V6CuGe2 (P-62m) / ML-r2SCAN / enthalpy of formation -0.21 eV atom⁻¹
Ag5BiSe4 (C2/m), (31-1)-oriented surface / ML-RPBE / adsorption energy of CO calculated with the RPBE functional -0.13 eV
Ba3ZrTe5 (I4/mcm) / ML-r2SCAN+rVV10 / valence-band hole effective mass 0.53 mₑ
In2GeTe (I-42d), (101) surface / ML-r2SCAN / surface energy per unit area 0.54 J m⁻²
AlTc on amorphous HfSiO4 / ML-r2SCAN (remark: a learned potential made the glass) / unrelaxed work of separation 1.27 J m⁻²
Sb2Te(0001) on a CaMg2N2(0001) substrate / ML-r2SCAN+rVV10 (remark: this method failed a lab check) / W_sep 0.51 J m⁻²
PrNiSi (I41md), (110)-oriented surface / ML-PBEsol / vacuum work function 3.54 eV
amorphous Ag44Ga31S8Te17 / ML-r2SCAN+rVV10 (remark: a learned potential made the glass) / elastic modulus 47.6 GPa
La2ZrS5 (Pnma), at 300 K / ML-r2SCAN / lattice thermal conductivity κ_l in the absence of isotopic disorder 2.22 W/m·K
Al2Sn(BO3)2F2 (I41/amd), N_O center, in the growth limit that most favours this defect / ML-r2SCAN with HSE06 band edges (remark: further charges may be stable) / E_form (E_F at midgap) 1.94 eV
monolayer BiOCl on Bi(0001) / ML-r2SCAN+rVV10 with HSE06 band edges (remark: this method failed a lab check) / Φ_Bn -0.16 eV
BaSrTi2O6 (Fm-3m), (210)-oriented surface / ML-r2SCAN / VBM depth below vacuum 5.90 eV